Machine-learning estimates, not calculations

We ran surrogate DFT-HSE06 on vanadium (V, which isn't a vacancy) on Si's site next to interstitial vanadium (V, which isn't a vacancy) in 4H-SiC in P63mc (remark: shallow levels aren't counted) and found that its (0/−1) CTL above the VBM is 2.69 eV.
We ran ML-estimated HSE06 on the Si_O-Li_i complex in tetragonal SrTiO3 (remark: shallow levels aren't counted) and found that its +7/+5 level relative to the VBM is 1.69 eV.
When phosphorus on the gallium site next to tungsten substituting for gallium in CuAu-I ordered InGaAs2 in P-4m2 (an ordered alloy) is calculated with surrogate HSE06 (remark: shallow levels aren't counted), the energy of the +3/+2 transition above the valence band top is 0.09 eV.
When Na on Zr's site next to interstitial Mn in monoclinic ZrO2 in P21/c is calculated with ML-HSE06 (remark: shallow levels aren't counted), the ε(-1/-2) above the valence band maximum is 3.5 eV.
We ran ML-HSE06 on a complex of a Cr atom at an interstitial site and a F interstitial in diamond cubic Si in Fd-3m (remark: shallow levels aren't counted) and found that its (+2/0) level measured from the valence band maximum is 0.24 eV.
When the Al_Zn-Fe_Zn complex in B4 ZnO is calculated with ML-predicted HSE06 (remark: shallow levels aren't counted), the ε(+2/+1) − E_V is 1.31 eV.
When the nearest-neighbour configuration of an extra N atom between lattice sites and Zn occupying one Si site in alpha-quartz SiO2 is calculated with ML-predicted HSE06 (remark: shallow levels aren't counted), the ε(-1/-2) referenced to the valence band edge is 5.61 eV.
We ran surrogate HSE06 on O occupying one N site immediately neighbouring a single Na interstitial in Si2N2O in Cmc21 (remark: shallow levels aren't counted) and found that its 0/-2 level relative to the VBM is 5.27 eV.
We ran surrogate HSE06 on Si on O's site next to interstitial Cl in c-In2O3 (remark: shallow levels aren't counted) and found that its transition level for +3/+1 relative to the VBM is 1.78 eV.
When Mo on Sn's site next to a vacancy of O in rutile SnO2 in P42/mnm is calculated with ML-estimated HSE06 (remark: shallow levels aren't counted), the ε(+1/0) above the valence band maximum is 2.69 eV.
We ran ML-HSE06 on a nearest-neighbor pair of a Be interstitial and a V_W vacancy in bulk 2H-WS2 (remark: shallow levels aren't counted) and found that its thermodynamic -1/-2 level above the valence band is 1.35 eV.
We ran ML-HSE06 on the first-neighbour pair formed by O occupying one C site and the Pd-on-C substitution in cubic diamond (C) (remark: shallow levels aren't counted) and found that its +2/+1 level relative to the VBM is 0.2 eV.